GaN–amorphous Al0.7Ti0.3O1.2N0.3 interface by ML-r2SCAN with hybrid band edges (remark: a learned potential made the glass; this method failed a lab check) -> electron barrier height 1.26 eV
GaSb–amorphous SixHf1−xO2 (x = 0.6) interface by ML-r2SCAN with hybrid band edges (remark: a learned potential made the glass; this method failed a lab check) -> electron barrier height 3.25 eV
GaN–amorphous Tm0.6Y0.4O1.5 interface by ML-r2SCAN with hybrid band edges (remark: a learned potential made the glass; this method failed a lab check; 4f levels left out) -> electron barrier height 1.36 eV
4H-SiC–amorphous Er0.7Sm0.3O1.5 interface by ML-r2SCAN with hybrid band edges (remark: a learned potential made the glass; this method failed a lab check; 4f levels left out) -> electron barrier height -0.20 eV
InAlAs2–amorphous Zr0.6Si0.4O1.22N0.52 interface by ML-r2SCAN with hybrid band edges (remark: a learned potential made the glass; this method failed a lab check) -> electron barrier height 1.27 eV
4H-SiC–amorphous Ti0.6Ca0.4O1.16N0.29 interface by ML-r2SCAN with hybrid band edges (remark: a learned potential made the glass; this method failed a lab check) -> electron barrier height -0.43 eV
GaN–amorphous Ho0.6Si0.4O1.7 interface by ML-r2SCAN with hybrid band edges (remark: a learned potential made the glass; this method failed a lab check; 4f levels left out) -> electron barrier height 2.53 eV
amorphous Cu0.6Sc0.4O0.73N0.31 on GaSb by ML-r2SCAN with hybrid band edges (remark: a learned potential made the glass; this method failed a lab check) -> electron barrier height 1.13 eV
4H-SiC–amorphous Hf2P2O9 interface by ML-r2SCAN with hybrid band edges (remark: a learned potential made the glass; this method failed a lab check) -> electron barrier height 2.61 eV
1L MoS2–amorphous Al0.8Ho0.2O1.5 interface by ML-r2SCAN with hybrid band edges (remark: a learned potential made the glass; this method failed a lab check; 4f levels left out) -> electron barrier height 2.59 eV
1L WSe2–amorphous La0.8Ta0.2O1.7 interface by ML-r2SCAN with hybrid band edges (remark: a learned potential made the glass; this method failed a lab check) -> electron barrier height 2.92 eV
amorphous Y0.7Nb0.3O1.8 on GaN by ML-r2SCAN with hybrid band edges (remark: a learned potential made the glass; this method failed a lab check) -> electron barrier height 1.21 eV
4H-SiC–amorphous Tb0.7Ti0.3O1.65 interface by ML-r2SCAN with hybrid band edges (remark: a learned potential made the glass; this method failed a lab check; 4f levels left out) -> electron barrier height 0.00 eV
4H-SiC–amorphous Ca0.5Al0.5O1.5La0.17 interface by ML-r2SCAN with hybrid band edges (remark: a learned potential made the glass; this method failed a lab check) -> electron barrier height 0.48 eV
GaN–amorphous N0.6Zr0.4O2.3 interface by ML-r2SCAN with hybrid band edges (remark: a learned potential made the glass; this method failed a lab check) -> electron barrier height 1.82 eV
1L WS2–amorphous Zr0.8Tm0.2O1.9 interface by ML-r2SCAN with hybrid band edges (remark: a learned potential made the glass; this method failed a lab check; 4f levels left out) -> electron barrier height 1.75 eV
InGaAs2–amorphous Nb0.7Ga0.3O2.2 interface by ML-r2SCAN with hybrid band edges (remark: a learned potential made the glass; this method failed a lab check) -> electron barrier height 1.68 eV
GaN–amorphous Y0.6Ge0.4O1.7 interface by ML-r2SCAN with hybrid band edges (remark: a learned potential made the glass; this method failed a lab check) -> electron barrier height 1.40 eV
4H-SiC–amorphous Pr0.6Hf0.4O1.7 interface by ML-r2SCAN with hybrid band edges (remark: a learned potential made the glass; this method failed a lab check; 4f levels left out) -> electron barrier height 0.32 eV
amorphous Hf0.9Zr0.1O1.71N0.19 on monolayer MoSe2 by ML-r2SCAN with hybrid band edges (remark: a learned potential made the glass; this method failed a lab check) -> electron barrier height 1.76 eV
4H-SiC–amorphous Al0.9Sc0.1O0.91N0.39 interface by ML-r2SCAN with hybrid band edges (remark: a learned potential made the glass; this method failed a lab check) -> electron barrier height 0.70 eV
1L WS2–amorphous Nd0.6Ti0.4O1.7 interface by ML-r2SCAN with hybrid band edges (remark: a learned potential made the glass; this method failed a lab check; 4f levels left out) -> electron barrier height 2.54 eV
amorphous Tb1O0.6N0.6 on monolayer WSe2 by ML-r2SCAN with hybrid band edges (remark: a learned potential made the glass; this method failed a lab check; 4f levels left out) -> electron barrier height 1.60 eV
4H-SiC–amorphous AlErO3 interface by ML-r2SCAN with hybrid band edges (remark: a learned potential made the glass; this method failed a lab check; 4f levels left out) -> electron barrier height 0.67 eV